| Formula | Symmetry | Case | Method | Remark | Result |
|---|---|---|---|---|---|
| melt-quenched amorphous Zn61Hf39 (at.%) | - | - | ML-DFT-r2SCAN | a learned potential made the glass | mass density 10.78 g cm⁻³ |
| glassy Fe49B40C11 (at.%) | - | - | ML-DFT-r2SCAN | a learned potential made the glass | formation energy per atom 0.10 eV/atom |
| Ge0.0625Si0.9375/Ge0.1875Si0.8125 heterostructure, (110) orientation, at the in-plane lattice constant of Si | - | - | ML-HSE06 + spin-orbit coupling | this method failed a lab check | valence-band edge of the first layer above that of the second layer -0.14 eV |
| glassy (Al2O3)0.366(La2O3)0.268(Lu2O3)0.152(HfO2)0.214 | - | - | ML-r²SCAN+rVV10 | a learned potential made the glass | elastic modulus (E) 107 GPa |
| ScMn3NbC2O12 | P21 | - | ML-r²SCAN+U | - | heat of formation -2.30 eV/atom |
| HfTiTe4 (2L) | - | - | ML-r²SCAN+rVV10 | this method failed a lab check | work of adhesion (W_ad) 0.338 J/m^2 |
| CaLaSrTaO6 | P21 | - | ML-r²SCANh | - | static ε_r 25.0 |
| BaCoSi (1 0 1) | P4/nmm | - | ML-DFT-r2SCAN | - | γ_surf 0.82 J/m^2 |
| oP10-CrB4 (001)/hexagonal Li3As (0001) interface | - | - | ML-r²SCAN+rVV10 with HSE06 band edges | this method failed a lab check | n-type SBH 0.15 eV |
| Al3FeCu3GeSe9 | Cm | - | ML-r²SCAN and PBEsol+U | - | static ε_r 11.6 |
| Ba2GeO3 | P213 | T = 300 K | ML-DFT-r2SCAN | - | isotopically pure lattice thermal conductivity 1.06 W/m·K |
| CuZn(110) on SiO2(110) (rutile structure) | - | - | ML-r²SCAN+rVV10 | this method failed a lab check | separation work 0.77 J/m^2 |
| CsNaCdSe2 | I-4m2 | (001) surface, from the bulk band edges | ML-DFT-HSE06 | - | ionisation energy 3.41 eV |
| SrSc2Ni9 | R-3m | - | ML-DFT-r2SCAN | - | Drude plasma frequency 2.87 eV |
| PdTe2 contact to SnSe monolayer | - | - | ML-r²SCAN+rVV10 | - | unrelaxed work of separation W_sep 0.43 J/m^2 |
| zircon-type TaBO4 (110)/L-Mg2NF (001) junction | - | - | ML-r²SCAN+rVV10 | this method failed a lab check | ideal work of separation (W_sep) 0.87 J/m^2 |
| Al (100) contact to PtSe2 monolayer | - | - | ML-r²SCAN+rVV10 | - | unrelaxed work of separation W_sep 0.62 J/m^2 |
| I4/mcm Ta5Si3(101) on Pna21 MgSiN2(100) | - | - | ML-r²SCAN+rVV10 with HSE06 band edges | this method failed a lab check | n-type SBH 2.80 eV |
| Pd5Si2F2 | I4/mmm | - | ML-DFT-PBEsol | - | resistivity ρ at 300 K 21.7 μΩ-cm |
| NiGeO4 (4 0 -1) | C2/m | - | ML-DFT-r2SCAN | - | E_ads(H) from r2SCAN -2.17 eV |
| SrZnFe(PO4)2 | P-1 | - | ML-DFT-HSE06 | - | electronic part of the relative permittivity (ε_el) 2.89 |
| tetragonal Ta5Si3 (110)/orthorhombic TcP3 (100) interface | - | - | ML-r²SCAN+rVV10 with HSE06 band edges | this method failed a lab check | n-type SBH 0.26 eV |
| SrYPuO6 | P-31c | - | ML-r²SCAN+U | without LO-TO splitting | top zone-centre optical mode 694 1/cm |
| TcTeS | F-43m | - | ML-rev-vdW-DF2 | - | estimated energy band gap 0.00 eV |